Approximate values from a learned model for real and hypothetical materials (not calculations)

compound  theory  remark  electron barrier from the first layer into the second [eV]
In<sub>0.375</sub>Al<sub>0.625</sub>As<sub>0.625</sub>Sb<sub>0.375</sub>/In<sub>0.625</sub>Al<sub>0.375</sub>P<sub>0.5</sub>Sb<sub>0.5</sub> interface (substrate: GaSb(001))  ML-HSE06 + spin-orbit coupling  this method failed a lab check  0.03
In<sub>x</sub>Al<sub>1−x</sub>As (x = 0.75)/In<sub>0.5625</sub>Ga<sub>0.4375</sub>As<sub>0.8125</sub>Sb<sub>0.1875</sub> interface (substrate: GaSb(001))  ML-HSE06 + spin-orbit coupling  this method failed a lab check  -0.20
In0.75Al0.25As0.875Sb0.125/In0.5Al0.5As0.6875Sb0.3125 on GaP(001)  ML-HSE06 + spin-orbit coupling  this method failed a lab check  0.21
AlAs<sub>1−x</sub>P<sub>x</sub> (x = 0.0625)/AlAs<sub>1−x</sub>P<sub>x</sub> (x = 0.1875) interface (substrate: GaSb(110))  ML-HSE06 + spin-orbit coupling  this method failed a lab check  -0.06
Al<sub>0.4375</sub>Ga<sub>0.5625</sub>As<sub>0.625</sub>P<sub>0.375</sub>/Al<sub>0.5</sub>Ga<sub>0.5</sub>As<sub>0.5625</sub>P<sub>0.4375</sub> interface (substrate: Si<sub>0.75</sub>Ge<sub>0.25</sub>(110))  ML-HSE06 + spin-orbit coupling  this method failed a lab check  -0.03
In0.6875Ga0.3125P/In0.625Ga0.375As0.25P0.75 on GaAs(001)  ML-HSE06 + spin-orbit coupling  this method failed a lab check  -0.08
In<sub>0.5625</sub>Al<sub>0.3125</sub>Ga<sub>0.125</sub>As/In<sub>x</sub>Al<sub>1−x</sub>As (x = 0.6875) interface (substrate: InP(001))  ML-HSE06 + spin-orbit coupling  this method failed a lab check  -0.02
GaSb/Al<sub>x</sub>Ga<sub>1−x</sub>Sb (x = 0.4375) interface (substrate: InAs(110))  ML-HSE06 + spin-orbit coupling  this method failed a lab check  0.26
GaP/Si<sub>0.09375</sub>Ge<sub>0.78125</sub>Sn<sub>0.125</sub> interface (substrate: Si<sub>0.75</sub>Ge<sub>0.25</sub>(001))  ML-HSE06 + spin-orbit coupling  this method failed a lab check  -0.12
GaAs<sub>1−x</sub>Sb<sub>x</sub> (x = 0.375)/Al<sub>x</sub>Ga<sub>1−x</sub>As (x = 0.375) interface (substrate: GaAs(001))  ML-HSE06 + spin-orbit coupling  this method failed a lab check  0.18
Si<sub>1−x</sub>Ge<sub>x</sub> (x = 0.46875)/Si<sub>1−x</sub>Ge<sub>x</sub> (x = 0.03125) interface (substrate: Ge(110))  ML-HSE06 + spin-orbit coupling  this method failed a lab check  -0.28
In<sub>x</sub>Ga<sub>1−x</sub>As (x = 0.5625)/In<sub>x</sub>Al<sub>1−x</sub>As (x = 0.6875) interface (substrate: In<sub>0.75</sub>Al<sub>0.25</sub>As(001))  ML-HSE06 + spin-orbit coupling  this method failed a lab check  0.32
ZnS0.875Te0.125/Hg0.1875Cd0.5Mg0.3125S on Zn0.9375Cd0.0625S(110)  ML-HSE06 + spin-orbit coupling  this method failed a lab check  -0.90
GaAs<sub>1−x</sub>Sb<sub>x</sub> (x = 0.5)/MgSe interface (substrate: GaAs(001))  ML-HSE06 + spin-orbit coupling  this method failed a lab check  0.18
AlAs/Si<sub>1−x</sub>Ge<sub>x</sub> (x = 0.40625) interface (substrate: GaAs(110))  ML-HSE06 + spin-orbit coupling  this method failed a lab check  -0.19
Hg<sub>0.25</sub>Mg<sub>0.75</sub>Se<sub>0.75</sub>Te<sub>0.25</sub>/Zn<sub>x</sub>Mg<sub>1−x</sub>Te (x = 0.75) interface (substrate: GaSb(110))  ML-HSE06 + spin-orbit coupling  this method failed a lab check  1.03
InAs/In0.25Al0.375Ga0.375As on InP(001)  ML-HSE06 + spin-orbit coupling  this method failed a lab check  0.62
In<sub>x</sub>Ga<sub>1−x</sub>As (x = 0.5625)/AlAs<sub>1−x</sub>Sb<sub>x</sub> (x = 0.8125) interface (substrate: In<sub>0.5625</sub>Ga<sub>0.4375</sub>As(110))  ML-HSE06 + spin-orbit coupling  this method failed a lab check  0.80
Al<sub>0.125</sub>Ga<sub>0.875</sub>As<sub>0.375</sub>Sb<sub>0.625</sub>/In<sub>x</sub>Al<sub>1−x</sub>As (x = 0.5) interface (substrate: MgSe(001))  ML-HSE06 + spin-orbit coupling  this method failed a lab check  -0.14
In<sub>0.125</sub>Al<sub>0.1875</sub>Ga<sub>0.6875</sub>As/GaAs interface (substrate: GaAs(001))  ML-HSE06 + spin-orbit coupling  this method failed a lab check  -0.03
In<sub>0.125</sub>Ga<sub>0.875</sub>As<sub>0.875</sub>Sb<sub>0.125</sub>/GaAs<sub>1−x</sub>P<sub>x</sub> (x = 0.1875) interface (substrate: Ge(110))  ML-HSE06 + spin-orbit coupling  this method failed a lab check  0.15
In<sub>0.1875</sub>Al<sub>0.0625</sub>Ga<sub>0.75</sub>As/Al<sub>0.3125</sub>Ga<sub>0.6875</sub>As<sub>0.8125</sub>P<sub>0.1875</sub> interface (substrate: GaP(001))  ML-HSE06 + spin-orbit coupling  this method failed a lab check  0.13
InAs<sub>1−x</sub>Sb<sub>x</sub> (x = 0.25)/In<sub>0.4375</sub>Ga<sub>0.5625</sub>P<sub>0.4375</sub>Sb<sub>0.5625</sub> interface (substrate: InP(001))  ML-HSE06 + spin-orbit coupling  this method failed a lab check  0.65
In<sub>x</sub>Ga<sub>1−x</sub>As (x = 0.375)/GaAs<sub>1−x</sub>Sb<sub>x</sub> (x = 0.8125) interface (substrate: In<sub>0.1875</sub>Ga<sub>0.8125</sub>As(001))  ML-HSE06 + spin-orbit coupling  this method failed a lab check  0.63
GaAs/Al<sub>0.4375</sub>Ga<sub>0.5625</sub>As<sub>0.75</sub>Sb<sub>0.25</sub> interface (substrate: GaAs<sub>0.375</sub>P<sub>0.625</sub>(001))  ML-HSE06 + spin-orbit coupling  this method failed a lab check  -0.07
Al<sub>x</sub>Ga<sub>1−x</sub>As (x = 0.5625)/In<sub>0.25</sub>Al<sub>0.6875</sub>Ga<sub>0.0625</sub>As interface (substrate: GaAs(001))  ML-HSE06 + spin-orbit coupling  this method failed a lab check  -0.13
InAs/GaAs on Ge(110)  ML-HSE06 + spin-orbit coupling  this method failed a lab check  0.55
AlAs<sub>1−x</sub>Sb<sub>x</sub> (x = 0.625)/InAs<sub>1−x</sub>P<sub>x</sub> (x = 0.375) interface (substrate: InAs(001))  ML-HSE06 + spin-orbit coupling  this method failed a lab check  -0.98
In<sub>0.25</sub>Al<sub>0.1875</sub>Ga<sub>0.5625</sub>N/Al<sub>x</sub>Ga<sub>1−x</sub>N (x = 0.5) interface (substrate: GaN(0001))  ML-HSE06 + spin-orbit coupling  this method failed a lab check  1.04
GaAs0.75P0.25/AlAs0.8125Sb0.1875 on In0.375Al0.625As(001)  ML-HSE06 + spin-orbit coupling  this method failed a lab check  0.24
Si0.59375Ge0.28125Sn0.125/Si0.875Sn0.125 on Si0.25Ge0.75(001)  ML-HSE06 + spin-orbit coupling  this method failed a lab check  -0.21
Al0.5Ga0.5P/AlP on AlAs0.625P0.375(001)  ML-HSE06 + spin-orbit coupling  this method failed a lab check  -0.24